ML estimates for real and hypothetical materials

With ML-r2SCAN, we obtain for Sc3PdCu2Al3 [P-62m] a bulk modulus −V(∂P/∂V) of 107 GPa. Calculations on Ca2Sc2Ge2O [I4/mmm] with ML-r2SCAN yield a bulk modulus −V(∂P/∂V) of 72 GPa.